Estimates, from a fitted model

For each compound: ML-estimated volume per atom [Å³]; ML-estimated polycrystalline bulk modulus [GPa]; ML-estimated θ_D [kelvins]; ML-estimated energy of formation [eV/at.]
Ni3HgN (No. 221) 11.64, 167, 275, -0.04
SmB2C 11.54, 156, 589, -0.56
NaAgSe 21.8, 40.6, 215, -0.68
BiH8C10N2O3 11.01, 15.9, 262, -0.15
Ba3Ta2Cd0.93Ni0.07O9 (No. 164) 14.29, 141, 361, -3.10
MgBi2C2O8 12.36, 82, 358, -1.72
FeH16C6S4O2 10.89, 12.3, 277, -0.22
Ni3Ir4O12 10.38, 207, 384, -0.95
Nb2B2Re 11.87, 295, 573, -0.71
BaTa2As2O11 14.97, 61, 355, -2.49
ZnB10Ge2H8Cl2 12.73, 19.5, 321, -0.27
Cs3MnI5 47.9, 10.9, 103, -1.49
TmTaS4 21.8, 57, 233, -1.58
BiH6S2I2NO3 17.06, 15.6, 176, -0.63
BaCe0.06La1.94MnSe5 27.2, 51, 211, -1.96
Tb2Sn2H2OF10 13.21, 52, 279, -2.97